Wherever a method is named below, the value is a machine-learned estimate of what it would give, not a calculation or measurement. Some random noise has been added.

The incremental binding energy (separate cluster and interstitial minus the combined complex, all neutral) for the S_i defect bound to a vacancy with one Se on neighbouring lattice sites in silicon, according to ML-predicted HSE06, is 4.99 eV.
Checked the ML-predicted HSE06 binding energy (energy released when two neutral defects form a neutral pair) for one Y atom in place of a host Ge atom and Mn occupying one Ge site side by side in germanium and got about 1.42 eV.
For the binding energy (cost of moving the two defects far apart, all species neutral) for the Co_i defect directly beside a single La atom replacing Si in silicon, the ML-predicted HSE06 value is 2.2 eV.
Using ML-predicted HSE06, we find that the binding energy (drop in energy from two distant neutral defects to one neutral pair) for the nearest-neighbour pair of the As-on-Ge substitution and vanadium on a host lattice site in Ge (Fd-3m) is 1.17 eV.
Next is Sr occupying one Ge site immediately neighbouring Pt substituting for Ge in SiGe (F-43m), where ML-predicted HSE06 puts the association energy (energy released on pairing, with all species neutral) at 1.0 eV.
This section concerns the defect in Ge made by adding the Ta interstitial to a dopant-vacancy complex of composition Be4V, whose interstitial detachment energy (cost of moving the added interstitial far from the cluster, all species neutral) in ML-predicted HSE06 is 2.7 eV.
The ML-predicted HSE06 number for the pair stabilization energy (energy saved by combining two neutral defects into a neutral complex) of the nearest-neighbour configuration of substitutional Ag on the Si site and one Cr atom in place of a host Si atom in SiGe is 0.22 eV.
The ML-predicted HSE06 value of the binding energy (neutral pair relative to its separate neutral parts, positive if bound) for a pair of adjacent defects in silicon comprising a single Ta atom replacing Si and the Ru_i defect is 1.77 eV.
The value we adopt for the ML-predicted HSE06 neutral complex binding energy of Ge (Fd-3m) with one Pt atom in place of a host Ge atom sitting right next to a substitutional Na atom is 1.3 eV.
